Surrogate-model predictions

We ran ML-predicted r2SCAN+rVV10 on body-centered cubic Mo(110) deposited on orthorhombic Bi2SiO5(110) (remark: this method failed a lab check: work of separation) and found that its W_sep is 2.19 J/m^2.